Surrogate-model predictions

hexagonal La$_2$O$_3$ in P-3m1, trigonal, N$_\text{i}$–Re$_\text{La}$ complex | ML-HSE06 | E$_{bind}$ (positive means attraction) for (Re$_\text{La}$–N$_\text{i}$)$^{3-}$ from Re$_\text{La}^{2-}$ + N$_\text{i}^{1-}$ 0.75 eV
Si$_3$N$_4$ in P6$_3$/m, hexagonal, Re$_\text{i}$ migration, β-phase, triply positive | surrogate HSE06 | migration barrier 1.01 eV
MoS$_2$ in P6$_3$/mmc, hexagonal, P$_\text{i}$ migration, bulk 2H, singly positive | ML-estimated HSE06 | migration barrier 0.95 eV
alpha-Al$_2$O$_3$ in R-3c, rhombohedral, Ni$_\text{i}$–Ni$_\text{i}$ complex | ML-predicted HSE06 | E$_{bind}$ (positive means attraction) for Fermi energy at the conduction band edge 0.87 eV
ZrSiO4 in I41/amd, F on O's site next to Mo on Si's site | estimated HSE06 (remark: shallow levels aren't counted) | E(2−/3−) - E$_{VBM}$ 6.18 eV
tetragonal rutile tin dioxide, pair made of an oxygen vacancy and a rhenium-on-tin substitution | ML-predicted HSE06 | E$_{bind}$ (positive means attraction) for (Re$_\text{Sn}$–Va$_\text{O}$)$^{0}$ from Re$_\text{Sn}^{1+}$ + Va$_\text{O}^{0}$ + e⁻ 0.4 eV
hexagonal BN, B$_\text{i}$–Mo$_\text{B}$ complex | ML-estimated HSE06 (remark: shallow levels aren't counted) | E(3+/2+) - E$_{VBM}$ 0.18 eV
GaN, H$_\text{i}$–Ba$_\text{Ga}$ complex | surrogate HSE06 (remark: shallow levels aren't counted) | E(2+/1+) - E$_{VBM}$ 0.08 eV
monoclinic HfO$_2$ in P2$_1$/c, monoclinic, Se$_\text{O}$–In$_\text{Hf}$ complex | estimated HSE06 | E$_{bind}$ (positive means attraction) for (In$_\text{Hf}$–Se$_\text{O}$)$^{5+}$ from In$_\text{Hf}^{1-}$ + Se$_\text{O}^{6+}$ 1.99 eV
AlN, B$_\text{i}$ migration, singly positive | ML-estimated HSE06 | migration barrier 1.34 eV
monoclinic Ga$_2$O$_3$, Cl$_\text{i}$–Mo$_\text{Ga}$ complex | ML-HSE06 (remark: shallow levels aren't counted) | E(3+/2+) - E$_{VBM}$ 1.49 eV
Si, Co$_\text{i}$ migration, doubly positive | surrogate r²SCAN | migration barrier 0.61 eV
ZnGaInO$_4$ in P2/m, monoclinic, Sr$_\text{i}$ migration, ordered crystalline, doubly positive | ML-predicted r²SCAN | migration barrier 1.27 eV
MgO in Fm-3m, N migration by the interstitial mechanism, rock-salt, charge -3 | ML-HSE06 | migration barrier 1.98 eV
ZrO2 in P21/c, Cr migration by the interstitial mechanism, monoclinic, charge +1 | ML-r²SCAN | migration barrier 2.7 eV
CdTe, N$_\text{i}$ migration, singly positive | ML-r²SCAN | migration barrier 0.83 eV
sinoite (Si$_2$N$_2$O), Se$_\text{N}$–F$_\text{N}$ complex | ML-HSE06 | E$_{bind}$ (positive means attraction) for (F$_\text{N}$–Se$_\text{N}$)$^{3-}$ from F$_\text{N}^{2-}$ + Se$_\text{N}^{1-}$ -0.13 eV
zinc-blende SiGe in F-43m, cubic, O$_\text{i}$–La$_\text{Si}$ complex, ordered alloy structure | ML-predicted HSE06 (remark: shallow levels aren't counted) | E$_{CBM}$ - E(1+/0) 0.84 eV
ZnSe, Sc$_\text{Zn}$–C$_\text{Se}$ complex | estimated HSE06 | E$_{bind}$ (positive means attraction) for Fermi energy at mid-gap 1.16 eV
bixbyite In$_2$O$_3$ in Ia-3, cubic, Nb$_\text{In}$–Nb$_\text{In}$ complex | surrogate HSE06 | E$_{bind}$ (positive means attraction) for (Nb$_\text{In}$–Nb$_\text{In}$)$^{4+}$ from Nb$_\text{In}^{2+}$ + Nb$_\text{In}^{2+}$ -1.1 eV
4H-SiC in P63mc, Be on Si's site next to interstitial N | ML-predicted HSE06 | E$_{bind}$ (positive means attraction) for (Be$_\text{Si}$–N$_\text{i}$)$^{1-}$ from Be$_\text{Si}^{1-}$ + N$_\text{i}^{0}$ 2.4 eV
ZrHfO$_4$ in Pc, monoclinic, Mg$_\text{Zr}$–La$_\text{Zr}$ complex, ordered alloy structure | ML-estimated HSE06 | E$_{bind}$ (positive means attraction) for (La$_\text{Zr}$–Mg$_\text{Zr}$)$^{0}$ from La$_\text{Zr}^{1-}$ + Mg$_\text{Zr}^{1+}$ 1.21 eV
SiO2 in P3221, P migration by the vacancy mechanism, α-quartz, on O's site, paired with a vacancy of O, charge -1 | estimated r²SCAN | migration barrier 4.72 eV
rutile GeO$_2$ in P4$_2$/mnm, tetragonal, Zr$_\text{Ge}$–C$_\text{O}$ complex | estimated HSE06 | E$_{bind}$ (positive means attraction) for (C$_\text{O}$–Zr$_\text{Ge}$)$^{1+}$ from C$_\text{O}^{1+}$ + Zr$_\text{Ge}^{0}$ 0.09 eV
tetragonal TiSrO$_3$ in I4/mcm, tetragonal, Y$_\text{Ti}$–B$_\text{Ti}$ complex | surrogate HSE06 | E$_{bind}$ (positive means attraction) for Fermi level at the host's own trapped hole's level 0.47 eV
InP, Ni$_\text{i}$ migration, net charge 0 | estimated r²SCAN | migration barrier 0.74 eV
GaP, Cr$_\text{i}$–Hf$_\text{Ga}$ complex | surrogate HSE06 | E$_{bind}$ (positive means attraction) for neutral defects 0.76 eV
C in Fd-3m, Be on C's site next to interstitial F | ML-estimated HSE06 | E$_{bind}$ (positive means attraction) for Fermi energy at mid-gap 0.65 eV
ZnTe, C$_\text{i}$ migration, net charge 0 | surrogate r²SCAN | migration barrier 0.59 eV
Sc$_2$O$_3$ in Ia-3, cubic, Be$_\text{i}$ migration, bixbyite, doubly positive | estimated r²SCAN | migration barrier 1.55 eV
GaAs, Va$_\text{Ga}$–Ti$_\text{Ga}$ complex | ML-estimated HSE06 | E$_{bind}$ (positive means attraction) for (Ti$_\text{Ga}$–Va$_\text{Ga}$)$^{3-}$ from Ti$_\text{Ga}^{0}$ + Va$_\text{Ga}^{3-}$ 0.28 eV
ZnO, F$_\text{i}$–Na$_\text{Zn}$ complex | ML-estimated HSE06 (remark: shallow levels aren't counted) | E(1−/2−) - E$_{VBM}$ 1.3 eV